NaZr10In2Cu (space group No. 6) by ML-r²SCAN -> density 6.49 g/cm³